Surrogate-model predictions

I4/mcm Ir3Si(101) on P-3m1 ZrTe2(0001)
functional: ML-r2SCAN+rVV10
work of separation: 1.13 J/m^2

film of rhombohedral Pt₂Te₃(0001) on NaCl-type TbAs(100)
functional: ML-r2SCAN+rVV10
work of separation: 0.53 J/m^2

film of cubic VN(100) on body-centered cubic Na(110)
functional: ML-r2SCAN+rVV10
work of separation: 0.73 J/m^2

P-3m1 PdTe2(0001) on Cmcm TiSi2(010)
functional: ML-r2SCAN+rVV10
work of separation: 1.88 J/m^2

film of B2 NdCd(100) on orthorhombic BaCO₃(001)
functional: ML-r2SCAN+rVV10
remark: this method failed a lab check: work of separation
work of separation: 1.01 J/m^2

I4/mcm CoSn2(110) on P6/mmm TiB2(0001)
functional: ML-r2SCAN+rVV10
work of separation: 3.74 J/m^2

film of trigonal Ta₂C(101̄0) on M-GdNbO₄(110)
functional: ML-r2SCAN+rVV10
remark: this method failed a lab check: work of separation
work of separation: 2.23 J/m^2

Fm-3m Pb(111) on I4/mmm Y2BiO2(103)
functional: ML-r2SCAN+rVV10
work of separation: 0.76 J/m^2

film of cubic LaMg(110) on cubic NaCl(110)
functional: ML-r2SCAN+rVV10
remark: this method failed a lab check: work of separation
work of separation: 0.78 J/m^2

film of cubic YIr₂(100) on cubic GaP(110)
functional: ML-r2SCAN+rVV10
remark: this method failed a lab check: work of separation
work of separation: 2.41 J/m^2

film of Cu3Au-type VIr₃(111) on orthorhombic CaTi₂O₄(001)
functional: ML-r2SCAN+rVV10
work of separation: 2.86 J/m^2

film of cubic HfN(100) on cubic ScSb(100)
functional: ML-r2SCAN+rVV10
work of separation: 1.32 J/m^2

film of fcc Cu(110) on trigonal Ac₂O₃(011̄1)
functional: ML-r2SCAN+rVV10
remark: this method failed a lab check: work of separation
work of separation: 1.25 J/m^2

Zr-ended CaZrO₃(010) with a Sc(0001) overlayer
functional: ML-r2SCAN+rVV10
remark: this method failed a lab check: a work of adhesion's change between two substrates
work of separation: 2.01 J/m^2

film of hexagonal LaZn₅(101̄0) on hexagonal Li₃P(0001)
functional: ML-r2SCAN+rVV10
remark: this method failed a lab check: work of separation
work of separation: 1.2 J/m^2

film of cubic Mo₃Si(110) on tetragonal TiAlN₂(110) [rock salt (100)]
functional: ML-r2SCAN+rVV10
work of separation: 2.68 J/m^2

F-43m AlAs(100) on P-42m AgIn5Se8(001)
functional: ML-r2SCAN+rVV10
work of separation: 1.27 J/m^2

film of cubic BaO(100) on cubic ThO₂(110)
functional: ML-r2SCAN+rVV10
work of separation: 1.37 J/m^2

film of hexagonal TiB₂(0001) on cubic CoSi(111)
functional: ML-r2SCAN+rVV10
work of separation: 5.37 J/m^2

P-62m SrAs(10-10) on Cmcm Ca3VN3(100)
functional: ML-r2SCAN+rVV10
work of separation: 0.8 J/m^2

film of rhombohedral RbSmSe₂(101̄4) on cubic Li₂AgSb(110)
functional: ML-r2SCAN+rVV10
work of separation: 0.59 J/m^2

Pm-3m MgAg(100) on P63mc CdSe(11-20)
functional: ML-r2SCAN+rVV10
remark: this method failed a lab check: work of separation
work of separation: 0.97 J/m^2

film of bct In(001) on rhombohedral KLaTe₂(0001)
functional: ML-r2SCAN+rVV10
remark: this method failed a lab check: work of separation
work of separation: 0.45 J/m^2

film of hexagonal YGa₂(0001) on SiC(110) [F4̄3m]
functional: ML-r2SCAN+rVV10
remark: this method failed a lab check: work of separation
work of separation: 2.93 J/m^2

Mg-ended MgB₂(0001) with a TiN(001) overlayer
functional: ML-r2SCAN+rVV10
remark: this method has passed no lab check, and failed one on pairs that react
work of separation: 1.06 J/m^2

film of rhombohedral Th₃N₄(0001) on rhombohedral GeSb₂Te₄(0001)
functional: ML-r2SCAN+rVV10
work of separation: 0.34 J/m^2

film of rhombohedral Sb(0001) on t-HfO₂(100)
functional: ML-r2SCAN+rVV10
remark: this method failed a lab check: work of separation
work of separation: 0.51 J/m^2

film of Cu3Au-type NbIr₃(110) on cubic YP(100)
functional: ML-r2SCAN+rVV10
work of separation: 3.28 J/m^2

film of tetragonal CuInSe₂(101) on post-perovskite CaPtO₃(010)
functional: ML-r2SCAN+rVV10
work of separation: 1.17 J/m^2

film of cubic ZnGa₂O₄(100) on orthorhombic RuP₂(101)
functional: ML-r2SCAN+rVV10
work of separation: 2.3 J/m^2

Pd(001) on Ti-ended Ti3AlC2(0001) (312 MAX structure)
functional: ML-r2SCAN+rVV10
remark: this method has passed no lab check, and failed one on pairs that react
work of separation: 5.76 J/m^2

film of orthorhombic Cu₂SnTe₃(101) on rhombohedral Bi₂Se₃(0001)
functional: ML-r2SCAN+rVV10
remark: this method failed a lab check: work of separation
work of separation: 0.36 J/m^2